Approximate values from a learned model for real and hypothetical materials

Within ML-r²SCAN, tetragonal CaZr₄Ir₅ in #123 is found to have a cohesive energy Ec of 6.86 eV/atom.